Rough figures, taken from calculations and perturbed at random.

The approximate r2SCAN (VASP, on a learned potential's structure, cutoff ev: 450, mesh ang: 32, semicore: True) value of the segregation energy per defect for a Σ19(331) Rh grain boundary with S at interstitial site 1 and O at the loose substitutional site is -1.4 eV.
The approximate HSE06 (Ansatz, on a learned potential's structure, coarse mesh) prediction for the segregation energy per defect of the C-doped Mo Σ13(320) grain boundary (configuration 2, dopants at both interstitial sites 1 and 2) is -2.51 eV.
The approximate r2SCAN (Ansatz, on a learned potential's structure, mesh ang: 32) value of the segregation energy per defect for a Σ11(332) GB in Cu with interstitial O (site 1) and substitutional S (compressed site) is about -0.53 eV.
For a Σ3(112) grain boundary in Mo with C in hole 1, the segregation energy per defect expected from approximate r2SCAN (VASP, on a learned potential's structure, cutoff ev: 450, mesh ang: 32, semicore: True) is -1.52 eV.
According to approximate r2SCAN (Ansatz, on a learned potential's structure, coarse mesh), the segregation energy per defect for a (10-11) grain boundary in Ru with C at interstitial site 3, in a 2-fold supercell equals about -0.14 eV.
